According to ML-r2SCAN, MoNiZr in Imm2 has a maximum Drude plasma frequency of 4.8 eV.
At the ML-r2SCAN level, hexagonal Bi1 C2 Y3 in P6$_{3}$/mmc, no. 194 shows a maximum Drude plasma frequency of 5.0 eV.